Values estimated by a neural network for possibly hypothetical materials (not calculations):

We ran ML-HSE06 on a learned potential's paths on Sr migration by the vacancy mechanism in Sr3GeO5 (I4/mcm) (charge: 2, path: the easiest) and found that its E_mig is 1.2 eV.

We ran ML-r2SCAN+rVV10 on Pb(111) on MgF2(110) (rutile structure) (remark: this method failed a lab check) and found that its reversible work per unit area to separate the interface into two free surfaces is 0.3 J m⁻².

When C3H10N2O5 (Pna21) is calculated with ML-DFT-HSE06, the predicted energy band gap is 6.0 eV.

When ScTe (C2/m) is calculated with ML-DFT-HSE06, the predicted energy band gap is 0.0 eV.

When amorphous Ta43Ti31Sb26 oxide is calculated with ML-r2SCAN+rVV10 (remark: a learned potential made the glass), the Young modulus is 95 GPa.

We ran ML-r2SCAN with HSE06 band edges on H(i) in Na5BrCl4 (R-3m) (remark: further charges may be stable) and found that its trap level Et − Ev (0/+1) is 3.1 eV.

When the MgS1−xTex (x = 0.1875)–In0.375Al0.625As0.875Sb0.125 heterointerface, coherently strained to (110)-oriented InP is calculated with ML-HSE06 + spin-orbit coupling (remark: this method failed a lab check), the conduction-band offset (In0.375Al0.625As0.875Sb0.125 minus MgS0.8125Te0.1875) is -0.3 eV.

We ran ML-DFT-r2SCAN on K4Ti3Mo3As3Au2 (R3m) and found that its predicted energy band gap is 0.0 eV.

We ran ML-DFT-r2SCAN on the tantalum tungsten oxide Ta12WO33 (C2) (remark: without LO-TO splitting) and found that its highest phonon wavenumber at q = 0 (without LO–TO splitting) is 1023 1/cm.

When the Tl(0001)/LiF(110) interface is calculated with ML-r2SCAN+rVV10 (remark: this method failed a lab check), the reversible work per unit area to separate the interface into two free surfaces is 0.3 J m⁻².

We ran ML-r2SCAN+rVV10 on LaYIn3Ni2Ir2 (Cmmm) and found that its ωp is 3.6 eV.

When CuCaO2 (R-3m) (temperature: 300) is calculated with ML-DFT-r2SCAN, the average lattice thermal conductivity κL at room temperature without isotope scattering (Boltzmann transport equation, r2SCAN) is 16 W m-1 K-1.

When non-crystalline Si/La/Hf-doped Y2O3 (10 cation % Si, 9 cation % La and 5 cation % Hf) is calculated with ML-r2SCAN+rVV10 (remark: a learned potential made the glass), the formation energy relative to the pure elements is -3.8 eV/atom.

When the Ca–As exchange defect in CaAs2O4 (P21/c) (charge: 0) is calculated with ML-r2SCAN+U, the E_f (close antisite pair) is 2.2 eV.

We ran ML-r2SCAN+rVV10 with HSE06 band edges on Cmc21 Bi2SiO5(110) on F-43m GaSb(110) and found that its valence-band offset (Bi2SiO5 minus GaSb) is -2.9 eV.

When Au4Zn3Sn4 intermetallic (Immm) is calculated with ML-DFT-r2SCAN, the bulk modulus B0 is 83 GPa.

When non-crystalline germanium-antimony-selenium (27 at.% Ge, 17 at.% Sb and 56 at.% Se) is calculated with ML-r2SCAN+D3 (remark: a learned potential made the glass), the energy of formation (E_form) is -0.2 eV/atom.

When the strontium thallium niobium oxide Sr2TlNbO6 (R3) is calculated with ML-DFT-r2SCAN, the predicted energy band gap is 2.6 eV.

We ran ML-DFT-r2SCAN on ZnCO3 (P-1) and found that its static dielectric constant κ is 8.

When the strontium zinc oxide SrZnO2 (R-3m) is calculated with ML-DFT-r2SCAN, the static dielectric constant κ is 8.

We ran ML-DD-RSH-CAM on N on O's site in La2Pd2O5 (P42/m) (remark: further charges may be stable) and found that its trap level Et − Ev (0/+1) is 0.7 eV.

We ran ML-r2SCAN+rVV10 on non-crystalline silicon-antimony-selenium (24 at.% Si, 18 at.% Sb and 58 at.% Se) (remark: a learned potential made the glass) and found that its density (d) is 4.0 g/cm3.

We ran ML-HSE06 + spin-orbit coupling on InP/Ge0.9375Sn0.0625 on Si0.59Ge0.41(001) (remark: this method failed a lab check) and found that its conduction-band offset (Ge0.9375Sn0.0625 minus InP) is 0.1 eV.

We ran ML-DFT-r2SCAN on amorphous Co83Ga7Zr6Nb4 (remark: a learned potential made the glass; the modulus is about 15% above a fully relaxed glass's) and found that its Young modulus is 146 GPa.

When Ca8P2N3 (C2/m) is calculated with ML-r2SCAN+rVV10, the predicted energy band gap is 0.0 eV.

We ran an ML model of a dielectric-dependent hybrid + spin-orbit coupling on the β-AlInxGa1−xO3 (x = 0.25)–β-(InxGa1−x)2O3 (x = 0.125) heterointerface, coherently strained to (−201)-oriented β-Al0.75In0.5Ga0.75O3 (remark: this method failed a lab check) and found that its valence-band offset (β-AlIn0.25Ga0.75O3 minus β-In0.25Ga1.75O3) is -0.2 eV.

When Cs3Co3Te2PtBr14 (C2/m) is calculated with ML-r2SCAN+rVV10, the conduction-band effective mass is 3 mₑ.

We ran ML-r2SCAN+rVV10 on the vanadium cobalt nickel sulfide V11Co2Ni6S3 (Pm) and found that its formation energy per atom is -0.4 eV/atom.

When Hf2InSi3PdRh6 (P4/n) is calculated with ML-DFT-r2SCAN, the ωp is 3.0 eV.

We ran ML-r2SCAN+rVV10 on the Ta(110)/YVO4(100) interface (remark: this method failed a lab check) and found that its reversible work per unit area to separate the interface into two free surfaces is 1.8 J m⁻².

We ran ML-DFT-r2SCAN on Pr2Ti2S7 (P21) (remark: 4f levels left out) and found that its predicted energy band gap is 0.7 eV.

We ran ML-r2SCAN+rVV10 on a C15 MgCu2(110)/cubic LaSe(100) junction (remark: this method failed a lab check) and found that its work per unit area to separate the interface into two free surfaces is 1.6 J m⁻².